Estimates, from a fitted model

# ML-estimated band gap [electron-volts]; ML-estimated rigidity modulus [GPa]; ML-estimated compression modulus [gigapascals]
Pd1.84Cu0.16SrO2 is 0.82 41.0 119
NiGe2P3 is 0.58 48.8 96
Tl2In2Sb6Te10S3 is 0.56 14.3 30.5
ZnIn2Se3.5Te0.5 is 1.75 19.0 37.4
Ni0.43Zn0.57O is 3.31 74 180
Rb3GePtI9 is 1.23 6.3 13.0
CaSi2Co2O8 is 2.74 46.5 94
Rb3Sb2Cl9 is 2.80 7.6 14.7
hexagonal AlZn2CaN3 (P6_3/mmc) is 2.64 85 136
FeBi0.1Sb1.9S4 is 0.85 18.5 36.4
Li4Ge3Bi6O17 is 3.26 34.8 64
Eu3FeO8H3 is 2.73 47.9 115
Mg0.3FeCo0.7BO4 is 2.00 71 166
Al1.4Ga0.6O3 is 7.17 126 219
Bi0.4Gd1.6O5S2Zr2 is 2.70 58 124
Pd3SrS4 is 0.72 32.2 98